{"formula": "Y5PS4", "sg": "No. 71", "case": "neutral S vacancy, S-rich", "xc": "ML-DFT-r2SCAN", "energy of formation [eV]": 4.57}
{"formula": "amorphous SiO2/HfO2 with an oxide layer of 50% Dy and 50% V", "xc": "ML-DFT-r2SCAN", "remark": "a learned potential made the glass; this method failed a lab check; the HfO2 is largely crystalline", "ΔVt [V]": -0.222}